Machine-learning estimates for materials that may not exist (not calculations):

Calculations on O′3-type Na3Co2SbO6 (temperature: 300 K) with ML-r2SCAN+U yield a percentage of κ_lat carried by phonon coherences of 4.7.
Calculations on K18Rb2SnMo3P14 in Ibam (at 300 K) with ML-r2SCAN+rVV10 yield a percentage of κ_lat carried by phonon coherences of 26.8.
Calculations on LaSeI in P-6m2 (temperature: 300 K) with ML-r2SCAN yield a percentage of κ_lat carried by phonon coherences of 3.0.
With ML-r2SCAN, we obtain for lanthanum oxyselenide (La2O2Se) in I4/mmm (temperature: 300 K) a percentage of κ_lat carried by phonon coherences of 1.5.
Calculations on Sr3Al2MoAs2Se9O5 in P-3m1 (temperature: 300 K) with ML-r2SCAN yield a percentage of κ_lat carried by phonon coherences of 19.2.
With ML-r2SCAN+rVV10, we obtain for potassium telluride (K2Te) in Fm-3m (temperature: 300 K) a percentage of κ_lat carried by phonon coherences of 2.8.
Calculations on the strontium calcium indium arsenide Sr2CaIn2As4 in C2/m (temperature: 300 K) with ML-r2SCAN+rVV10 yield a percentage of κ_lat carried by phonon coherences of 10.5.
Calculations on K2Ge(IO3)6 in R-3 (temperature: 300 K) with ML-r2SCAN yield a percentage of κ_lat carried by phonon coherences of 22.7.
Calculations on Tb2Cu(SO4)2(SiO3)2 in P-1 (temperature: 300 K) with ML-r2SCAN yield a percentage of κ_lat carried by phonon coherences of 12.0.
Calculations on ordered MgGeAs0.5P1.5 in P21/c (temperature: 300 K) with ML-r2SCAN yield a percentage of κ_lat carried by phonon coherences of 1.2.
Calculations on cadmium thioaluminate (CdAl2S4) in Cmcm (temperature: 300 K) with ML-r2SCAN+rVV10 yield a percentage of κ_lat carried by phonon coherences of 3.6.
Calculations on the lanthanum manganese cobalt sulfide La3MnCoS7 in P1 (temperature: 300 K) with ML-r2SCAN yield a percentage of κ_lat carried by phonon coherences of 17.5.
Calculations on the strontium cobalt oxide SrCoO2 in P3121 (temperature: 300 K) with ML-r2SCAN+U yield a percentage of κ_lat carried by phonon coherences of 13.5.
Calculations on GaSiAsS in C2/c (temperature: 300 K) with ML-r2SCAN+rVV10 yield a percentage of κ_lat carried by phonon coherences of 0.1.
With ML-r2SCAN+rVV10, we obtain for antimony(III) fluoride (SbF3) in P-31m (temperature: 300 K) a percentage of κ_lat carried by phonon coherences of 32.7.
Calculations on the yttrium titanium molybdenum oxide Y2TiMoO6 in R3 (temperature: 300 K) with ML-r2SCAN+U yield a percentage of κ_lat carried by phonon coherences of 5.0.
Calculations on the barium thorium sulfide Ba2Th3S8 in C2/m (temperature: 300 K) with ML-r2SCAN+rVV10 yield a percentage of κ_lat carried by phonon coherences of 3.6.
With ML-r2SCAN, we obtain for Al3Ga3B2O12 in I41/a (at 300 K) a percentage of κ_lat carried by phonon coherences of 16.4.
Calculations on ordered CsTlSe1.5S0.5 in P1 (temperature: 300 K) with ML-r2SCAN+rVV10 yield a percentage of κ_lat carried by phonon coherences of 28.0.
Calculations on the strontium copper zinc oxide Sr9Cu2Zn4O14 in C2/m (temperature: 300 K) with ML-r2SCAN yield a percentage of κ_lat carried by phonon coherences of 14.1.
Calculations on Sr3GeO in Pnma (at 300 K) with ML-r2SCAN yield a percentage of κ_lat carried by phonon coherences of 13.7.
With ML-r2SCAN, we obtain for Sr3Si2O7 in P21/c (at 300 K) a percentage of κ_lat carried by phonon coherences of 31.1.
With ML-r2SCAN, we obtain for actinium(III) oxide (Ac2O3) in P3121 (temperature: 300 K) a percentage of κ_lat carried by phonon coherences of 14.8.
With ML-r2SCAN, we obtain for the lithium gadolinium oxide LiGdO2 in I-42d (temperature: 300 K) a percentage of κ_lat carried by phonon coherences of 6.0.